Estimated by a model fitted to DFT

HfZrO4 [Pc], Al on Hf's site next to interstitial F, an ordered alloy by estimated HSE06 hybrid DFT -> binding energy (positive if they attract) (Fermi level at the conduction band's bottom) 0.2 eV
GaP [F-43m], Ba migration by the vacancy mechanism, zinc-blende, on Ga's site, paired with a vacancy of Ga, charge -4 by surrogate r2SCAN meta-GGA -> migration barrier 2.45 eV